Estimated by a model fitted to DFT

Formula, Functional, Remark, Result
spinel-type magnesium aluminate (001) covered by ruthenium(0001), estimated r²SCAN+rVV10, this method failed a lab check: a work of adhesion's change between two substrates, separation work 1.02 J m-2
Fm-3m Al(100) on P4/nmm LaOF(001), estimated r²SCAN+rVV10, this method failed a lab check: work of separation, ideal work of separation (W_sep) 0.94 J m-2
wolframite-type zinc tungstate (010) covered by Al3Sc(111), estimated r²SCAN+rVV10, this method failed a lab check: a work of adhesion's change between two substrates, separation work 1.28 J m-2
film of P4/nmm indium bismuthide (001) on F-43m boron arsenide (110), estimated r²SCAN+rVV10, this method failed a lab check: work of separation, ideal work of separation (W_sep) 0.79 J m-2